Estimates for ideal, clean interfaces

## Bi3Se4(0001) grown on Cu2GeTe3(101)
ML-predicted r2SCAN+rVV10 results
work of separation W_sep: 0.55 J/m^2

## Pt2B(0001) grown on Mg2GeO4(111)
ML-predicted r2SCAN+rVV10 results
remark: this method failed a lab check: work of separation
work of separation W_sep: 2.05 J/m^2

## Al(110) grown on TiIr3(100)
ML-predicted r2SCAN+rVV10 results
work of separation W_sep: 5.59 J/m^2

## P6/mmm BaAg5(11-21) on Fm-3m Ag(111)
ML-predicted r2SCAN+rVV10 results
work of separation W_sep: 1.78 J/m^2

## ScPt3(100) grown on NiB(111)
ML-predicted r2SCAN+rVV10 results
work of separation W_sep: 3.82 J/m^2

## Ti3AlC(111) grown on TaNi2(110)
ML-predicted r2SCAN+rVV10 results
work of separation W_sep: 4.52 J/m^2

## TiIr3(100) grown on Nb(110)
ML-predicted r2SCAN+rVV10 results
work of separation W_sep: 5.97 J/m^2

## WC(10-10) grown on Ca4As2O(103)
ML-predicted r2SCAN+rVV10 results
remark: this method failed a lab check: work of separation
work of separation W_sep: 2.15 J/m^2

## PtGe2(110) grown on Ag(100)
ML-predicted r2SCAN+rVV10 results
work of separation W_sep: 1.57 J/m^2

## VB2(10-12) grown on Mg3NF3(100)
ML-predicted r2SCAN+rVV10 results
remark: this method failed a lab check: work of separation
work of separation W_sep: 2.27 J/m^2

## Ir(111) grown on ZnPdF6(01-12)
ML-predicted r2SCAN+rVV10 results
remark: this method failed a lab check: work of separation
work of separation W_sep: 1.28 J/m^2

## P4/nmm ZrSiSe(001) on P63/mmc Tl(10-11)
ML-predicted r2SCAN+rVV10 results
work of separation W_sep: 0.56 J/m^2

## Pna21 MgGeN2(010) on Fm-3m LaP(100)
ML-predicted r2SCAN+rVV10 results
work of separation W_sep: 0.86 J/m^2

## Zr5Al3C(10-10) grown on LaCd(100)
ML-predicted r2SCAN+rVV10 results
work of separation W_sep: 2.34 J/m^2

## Th(111) grown on KLaO2(0001)
ML-predicted r2SCAN+rVV10 results
remark: this method failed a lab check: work of separation
work of separation W_sep: 0.28 J/m^2

## P63/mmc Mg(10-11) on Cmcm ScSi(001)
ML-predicted r2SCAN+rVV10 results
work of separation W_sep: 1.62 J/m^2